Estimates, from a fitted model

# ML-estimated Debye temperature [kelvin]; ML-estimated incompressibility [GPa]
Sr8Ga11.56Si34.44 | 384, 75
V2.99Nb0.01Ge | 467, 171
NaGe2Se3 | 191, 24.1
Rb2InAu3 | 134, 35.2
Ir13O3 | 296, 319
Nb0.48Zr0.52 | 191, 121
CeB2Ni (R-3m, no. 166) | 427, 147
LaMg3B2 | 438, 67